Estimated by a model fitted to DFT

bixbyite In2O3, Fe_i-H_i complex / estimated HSE06 / reaction energy gain for Fe_i(0) + H_i(+1) → Fe_i–H_i(+1): 0.28 eV